These calculated values have been blurred a little, so none is exact

approximate HSE06 run on CuAu-I ordered InGaAs2 (P-4m2), complex of silicon in place of one indium atom and a vacancy on the indium site, an ordered alloy finished: (0/-1) level measured from the valence band maximum = 0.73 eV
approximate HSE06 run on wurtzite AlN (P63mc), Be on Al's site next to Mg on Al's site finished: +1/0 level, VBM-referenced = -0.4 eV
approximate HSE06 run on beta-Ga2O3 (C2/m), Cl-on-O substitution adjacent to Zn occupying one Ga site finished: transition level above valence band (+2/+1) = 0.02 eV
approximate HSE06 run on wurtzite GaN (P63mc), Mg_Ga substitution beside C on the N site finished: transition level for +4/+2 relative to the VBM = 0.86 eV
approximate HSE06 run on α-Al2O3, Ca on Al's site next to N on O's site (remark: the host may rearrange around Ca_Al–N_O(+2)) finished: +2/0 level, VBM-referenced = 2.18 eV
approximate HSE06 run on 4H-SiC, Ge on the Si site beside F at a C site finished: +1/0 ionization level above the VBM = 3.01 eV
approximate HSE06 run on monoclinic HfO2 (P21/c), Si replacing a Hf atom next to Zr substituting for Hf finished: +1/0 level relative to the VBM = 0.87 eV
approximate HSE06 run on bixbyite Sc2O3, Si on Sc's site next to a vacancy of Sc (remark: the host may rearrange around Si_Sc–v_Sc(+1)) finished: ε(+1/-2) above the valence band maximum = 1.9 eV